orthorhombic TiGa4O5 in Immm, orthorhombic by ML-r²SCAN+U -> magnetization M 0.00 μ_B/atom